Approximate values from a learned model for real and hypothetical materials (not calculations):

When V2Zn2O5F7 (Cmcm) is calculated with ML-r2SCAN+U+rVV10, the shear modulus G is 24 GPa.
We ran ML-r2SCAN+rVV10 with HSE06 band edges on ML ZrSe3 supported on Ti2CCl2 (remark: this method failed a lab check) and found that its Schottky barrier Φ_n is 0.4 eV.
We ran ML-r2SCAN, quasi-harmonic to first order on hexagonal Ru7Cu3 (P6_3mc, #186) and found that its direction-averaged linear expansion coefficient α_L(300 K) computed with the r2SCAN functional is 9 10⁻⁶/K.
When an oxygen self-interstitial in triclinic AuSn8W7O32 (P1, #1) (in the growth that favours it most) is calculated with ML-r2SCAN with HSE06 band edges (remark: further charges may be stable), the formation energy (E_F = E_g/2) is 1.6 eV.
We ran ML-r2SCAN+rVV10 on bilayer CuSe2Cl (remark: this method failed a lab check) and found that its interlayer separation energy is 0.28 J/m2.
When the Pb(001)–HfGeO4(001) interface is calculated with ML-r2SCAN+rVV10 with HSE06 band edges, the Schottky barrier Φ_n is 1.4 eV.
When Ca(i) migration in fluorapatite (calcium fluoride phosphate) (ion charge: 2, path: the easiest) is calculated with ML-HSE06 on a learned potential's paths, the activation energy for migration is 1.2 eV.
We ran an ML model of the study of a defect (r2SCAN+rVV10, against HSE06's band edges) on an antimony-on-aluminum substitution in orthorhombic InAl2As3 (Cmc2_1, #36) (remark: further charges may be stable) and found that its defect formation energy for a midgap Fermi level, minimized over the allowed atomic chemical potentials is 1.5 eV.